Predictions of a model fitted to DFT for real and hypothetical materials (not first-principles results):

ML-r²SCAN run on Li impurity in Cu at T = 750 K finished: free energy of solute segregation to grain boundaries = -0.23 eV
ML-r²SCAN with HSE06 band edges run on SrZr4V6O24 in R-3, Zr-on-Sr antisite (remark: further charges may be stable) finished: (+/0) thermodynamic transition level above the valence band edge = 4.03 eV
ML-PBEsol run on V3IrC4 in Cmmm finished: resistivity ρ at 300 K = 42.4 μΩ-cm
ML-r²SCAN with HSE06 band edges run on MgB2C2 in Cmce, interstitial Mg, in the growth that favours it most (remark: further charges may be stable) finished: defect formation energy E^f for a mid-gap Fermi level = 1.30 eV
ML-HSE06 run on Ti2La3NaO9 in P21/c (remark: without LO-TO splitting) finished: top zone-centre optical mode = 793 cm⁻¹
ML-r²SCAN+rVV10 run on AgLa2SbS5 in Cmc21, neutral Sb vacancy defect, Sb-rich finished: formation enthalpy = 1.73 eV
ML-r²SCAN run on Mg32Te15As8S5 in R3, (4-3-11)-oriented surface finished: surface formation energy = 0.55 J m⁻²
ML-r²SCAN with HSE06 band edges run on Zn2BaSi2O7 in Cmcm, K replacing Ba, in the growth limit that most favours this defect (remark: further charges may be stable) finished: defect formation energy E^f for a mid-gap Fermi level = 0.22 eV
ML-HSE06 with spin–orbit coupling run on In0.125Ga0.875P/AlAs0.375P0.625 heterostructure, coherently strained to (001)-oriented InP (remark: this method failed a lab check) finished: conduction-band edge of AlAs0.375P0.625 above that of In0.125Ga0.875P = -0.08 eV
ML-HSEsol run on Pb7K3Ge2S8 in P1 finished: predicted energy band gap = 0.50 eV
ML-r²SCAN run on ZnCu2Sb2S5 in Cm finished: average lattice thermal conductivity κ_L at 300 K without isotope scattering (Boltzmann transport equation, r2SCAN) = 3.5 W m-1 K-1
ML-r²SCAN+rVV10 with HSE06 band edges run on copper(111) deposited on α-silicon nitride-structured silicon nitride (0001) finished: Schottky barrier Φ_n = 3.98 eV